ML estimates for possibly hypothetical materials (not first-principles results):

[ML-r²SCAN] FeCaLiO₃ (F-43m): ΔE_f = -2.29 eV atom⁻¹
[ML-r²SCAN] PdCrV₂ (P4/mmm): ΔE_f = -0.09 eV atom⁻¹
[ML-r²SCAN] Mn₁₂LaC₆ (R-3m): ΔE_f = -0.01 eV atom⁻¹
[ML-r²SCAN] V2NiAu9 (Pmc21): ΔE_f = -0.05 eV atom⁻¹